ML estimates for known or invented materials (not simulated directly).

CaAg3 (Pm-3m) by ML-DFT-r2SCAN -> ρ(300 K) 6.7 μΩ cm
La2YbH8 (No. 71) by ML-DFT-r2SCAN -> ρ(300 K) 62 μΩ cm
YW5 (P6/mmm) by ML-DFT-r2SCAN -> ρ(300 K) 18.8 μΩ cm
Hf2Te3 (No. 12) by ML-DFT-r2SCAN -> ρ(300 K) 107 μΩ cm
PaMnSi2 (No. 131) by ML-DFT-r2SCAN -> ρ(300 K) 98 μΩ cm
YZr5N4 (No. 12) by ML-DFT-r2SCAN -> ρ(300 K) 61 μΩ cm
TaAu2Si2 (I4/mmm) by ML-DFT-r2SCAN -> ρ(300 K) 29.2 μΩ cm
Ba3RhGaAl2Ge2 (No. 2) by ML-DFT-r2SCAN -> ρ(300 K) 112 μΩ cm